ML estimates:

Within ML-r2SCAN+rVV10, the (111) surface of Tl2MgF4 [P21/m] is found to have a surface energy per unit area of 0.32 J m⁻².
The (101) face of PdNbZr$_{2}$ [P4/mmm] was studied in ML-r²SCAN, where its WF equals 3.58 eV.
Within ML-r2SCAN+rVV10 with HSE06 band edges, the La(111)–Al$_{2}$SiO$_{5}$(101) (andalusite structure) interface is found to have a Schottky barrier Φ$_{n}$ of 1.92 eV.
AtSiO$_{5}$N [Pnma] was studied in ML-HSE06, where its estimated electronic band gap equals 3.73 eV.